Formula & Method & Remark & Electron barrier [eV] \\
\hline
Sc$_5$Pb$_3$/cadmium selenide (000$\bar{1}$) interface & ML-r²SCAN with HSE06 band edges & this method failed a lab check & -0.26 \\